Estimates, from a fitted model

For each compound: ML-estimated lattice constant a [Å]; ML-estimated rigidity modulus [GPa]; ML-estimated coefficient of thermal conductivity [W/(m K)]; ML-estimated point of fusion [K]; ML-estimated formation enthalpy [eV/at.]
Co3O12PbZr4 [Im-3]: 6.256, 79, 2.30, 1887, -2.7
Ca3LiO9Ta2 [P6_3/mmc]: 5.692, 65, 2.21, 2041, -3.2
CdEr6Te2 [P-62m]: 8.98, 32.3, 4.55, 1781, -0.79
CdLiSb [P6_3mc]: 5.591, 21.9, 2.43, 956, -0.43
Gd0.69Y0.31VO4 [I4_1/amd]: 7.21, 47.5, 7.2, 1946, -3.2
BaB0.9Au0.1PF10 [P-62m]: 10.33, 10.3, 1.16, 549, -3.2
CuLa5Pb3 [P6_3/mcm]: 10.07, 21.8, 1.53, 1380, -0.66
Si3Sn2Ti3 [P-62m]: 5.926, 77, 23.4, 1560, -0.53
Br12Ce7Co [R-3]: 11.18, 11.1, 0.78, 1109, -1.9
In31Mn9 [P4/m]: 7.71, 29.1, 14.7, 802, -0.05
BBrO2Pb [I4/mmm]: 6.001, 16.7, 1.07, 926, -1.8
PrCo5FeGe6 [P6/mmm]: 5.330, 84, 12.1, 1388, -0.37
O9Rb2Si4 [P-3c1]: 7.33, 57, 2.95, 1479, -3.0
Li3Ce2C4O12F [P63/mmc]: 5.822, 39.3, 2.24, 1219, -2.5
As7Mn3Ni9Pr2 [P-6]: 9.38, 56, 4.91, 1337, -0.60
Cs2NbCl6 [Fm-3m]: 10.42, 5.9, 0.60, 893, -2.0